Compound; Symmetry; Functional; Result
Mn₂S₆SbSe₂Sn₃; P2₁/c, #14; ML-PBEsol+U, on the structure from r2SCAN+rVV10; ε∞ 14.1
Ge₃H₃O₆Sc; R3̄c, #167; ML-HSE06; ε∞ 3.06
O₉Sb₂Se₂; P4₁2₁2, #92; ML-HSE06; ε∞ 3.52
BCsK₂S₃; Pmmn, #59; ML-r2SCAN and r2SCAN+rVV10; ε∞ 3.24
GdI₆Li₃; C2/m, #12; ML-HSE06; ε∞ 3.89
As₄Ge₂HgZn; I4̄, #82; ML-HSE06; ε∞ 14.8
Ca₁₀Fe₂N₁₀Zr; P3̄m1, #164; ML-r2SCAN; ε∞ 6.53
Bi2MgO4; P42/mbc; ML-HSE06; ε∞ 4.29
LuO₆ScSiSr; C2, #5; ML-r2SCAN; ε∞ 3.42
Sr6GaN5; P63/mcm; ML-r2SCAN; ion-clamped dielectric constant (r²SCAN) 5.49
Cu2AlBS4; I-4; ML-r2SCAN; ion-clamped dielectric constant (r²SCAN) 6.83
BrClHg; R3m, #160; ML-r2SCAN; ε∞ 4.02
Be₃CdMg₂Te₆; R3̄, #148; ML-r2SCAN; ε∞ 6.53
Na2MnF6; P-3m1; ML-HSE06; ε∞ 2.26
TmCuZnAs2; P3m1; ML-HSE06+D3; ε∞ 14.8
Ni₂O₈Te₃; C2/c, #15; ML-r2SCAN+U and HSE06; ε∞ 4.18
HgInAlS4; I-4; ML-r2SCAN; ion-clamped dielectric constant (r²SCAN) 5.65
Sm2Zr2O7; Fd-3m; ML-r2SCAN and HSE06; ε∞ 4.13
As₄Be₂GeSi; Pc, #7; ML-r2SCAN; ion-clamped dielectric constant (r²SCAN) 10.6
K3La(AsO4)2; P21; ML-r2SCAN; ε∞ 2.84
Cd₂O₇Ru₂; Ima2, #46; ML-HSE06; ε∞ 8.8
Ca₃MoO₅; P1̄, #2; ML-HSE06; ε∞ 4.24
AgNa₂P; Cmcm, #63; ML-r2SCAN and r2SCAN+rVV10; ε∞ 8.8
Cu₃O₆Pb₂Y; P4/mmm, #123; ML-HSE06; ε∞ 5.60
FO₃Ra₂Y; P4/nmm, #129; ML-r2SCAN; ε∞ 3.59
LaBr₃ (lanthanum bromide); R3̄, #148; ML-r2SCAN and r2SCAN+rVV10; ε∞ 3.56
FeNbO₇Sr₃; I4mm, #107; ML-r2SCAN+U and PBEsol+U; ε∞ 5.15
O₁₇Ra₈Sb₄; Cm, #8; ML-r2SCAN; ion-clamped dielectric constant (r²SCAN) 4.04
Li2Po; Fm-3m; ML-r2SCAN and r2SCAN+rVV10; ε∞ 5.41
AsCd₂Ge₂P₃; C2, #5; ML-r2SCAN and r2SCAN+rVV10; ε∞ 11.5
As₂H₃O₈Rb₃; P1, #1; ML-r2SCANh; ε∞ 2.36
O₇Ti₂W; P2/c, #13; ML-r2SCAN; ion-clamped dielectric constant (r²SCAN) 6.14